Estimates for ideal, clean interfaces

formula & method & remark & ideal work of separation [J m-2] \\
\hline
Fm-3m ScS(100) on Pnma CaTiO3(001) & ML-predicted r2SCAN+rVV10 & this method failed a lab check: work of separation & 1.2 \\
Pm-3m Ca3SnO(100) on Pm-3m Ca3BiN(100) & ML-predicted r2SCAN+rVV10 & - & 2.4 \\
F$\bar{4}$3m CdS(110) covered by P4/mmm FeNi(001) & ML-predicted r2SCAN+rVV10 & this method failed a lab check: work of separation & 1.8 \\
I4$_{1}$/a BaAu$_{2}$O$_{4}$(112) covered by Fm$\bar{3}$m Cu(100) & ML-predicted r2SCAN+rVV10 & this method failed a lab check: work of separation & 2.8 \\